Rough figures, taken from calculations and perturbed at random.

System: a lanthanum–nitrogen defect pair (LaZr–NO) in monoclinic HZO (Pc, no. 7, ordered alloy phase); functional: approximate HSE06; E(+/0) - E_VBM: about 2.4 eV.
Our approximate r2SCAN estimate of the E_rel (lowest found at r = 4.24 Å, q = +1, zero at the nearest pair) for a potassium–vacancy defect pair (KSn–VO) in alpha-tin monoxide (P4/nmm, no. 129) is 0.38 eV.
The approximate r2SCAN with HSE06 band edges prediction for the φ_Bp of Gd on ZnTe(001) (remark: this method failed a lab check: a barrier's change between two contacts on one III–V crystal; this method failed a lab check: a barrier's change between two nitrides or other such compounds on Si or Ge; 4f levels left out) is about 0.98 eV.
The approximate r2SCAN number for the energy required to form a vacancy of Ta migration by the vacancy mechanism in Al (Fm-3m, fcc, on Al's site, paired with a vacancy of Al) is 1.54 eV.
In the approximate r2SCAN description of the GaAs/Ge(110) heterojunction with Al replacing an interfacial Ge atom (1.46×10¹⁴ atoms/cm²), the segregation energy from bulk Ge is -0.21 eV.
Question: For S substituting for As or P at the In0.5Ga0.5P/GaAs(001) interface (1.56×10¹⁴ atoms/cm²), what is the dopant energy at the interface relative to that in bulk In0.5Ga0.5P in approximate r2SCAN? Answer: about 0.1 eV.
